Estimates, from a fitted model

Columns: ML-estimated bandgap [electron volts]; ML-estimated melting point [K]
KMgBi0.5Sb0.5 is 0.35, 1122
N1.8O0.2 is 4.35, 195
Eu1 O9 W2 Y1 is 3.83, 1743
Ca2MgMoO6 is 2.75, 2109
Al1 Ca1 Ge1 N1 Sr1 is 0.62, 1500
Al5 Rb1 Se12 Sr4 is 3.21, 1281
ScBiSeBr4 is 1.83, 838
Cu1 Ni1 O6 Ti2 is 2.33, 1766
Er1 Se3 Si1 Sr1 is 2.10, 1571
Na6CdSe4 is 2.52, 1192
Ag1 Bi1 Br6 Rb2 is 2.10, 782
In1 Mo2 Na1 O6 is 1.16, 1512
Cs0.44Rb0.56SnI3 is 1.44, 670
Er1 O8 Tm1 V2 (I41/amd) is 3.62, 1990
Ga1 Li3 Se11 V2 is 1.18, 873
Ba0.8Cu0.2LiF3 is 4.56, 1114